# Properties predicted by machine learning for materials that may not exist

ML-HSE06 run on K4NpPa3H8Br32 (P21) finished: predicted band gap = 2.43 eV
ML-r²SCAN+U run on TaVO4 (I41md) finished: bulk elastic modulus = 234 GPa
ML-r²SCAN, averaged at 300 K, over all directions run on LiAgMgSiS4 (P21) finished: average effective mass of holes = 2.11 m_0
ML-HSE06 run on F10Sr8P6O4Tl2 (P21/c) finished: predicted band gap = 0.92 eV
ML-r²SCAN run on Li4Sr2FeSi2N6 (Cmc21) finished: bulk elastic modulus = 102 GPa
ML-r²SCAN run on Hf13Ni13Ge2Ir2Ru14Pt12 (13-1) (Cm) finished: E_surf = 2.34 J m⁻²
an ML model of the study of adsorption in HSE06+D4 (starting from r²SCAN's structures) run on Ti3TaGa2N2 (10-10) (P3m1) finished: energy of adsorption of NH3 from the D4-corrected HSE06 hybrid functional = -1.20 eV
ML-r²SCAN+rVV10 run on RbZrCu2Te3Se5 (Pmmn) finished: bulk elastic modulus = 27.6 GPa